Surrogate-model predictions (not first-principles results)

With ML-r2SCAN+rVV10, we obtain for (B₂O₃)₀.₉₂₃(TeO₂)₀.₀₇₇ glass (remark: a learned potential made the glass) a formation energy of -2.5 eV per atom. With ML-r2SCAN+rVV10, we obtain for amorphous Zr61Zn39 oxide (remark: a learned potential made the glass) a formation energy of -3.0 eV per atom.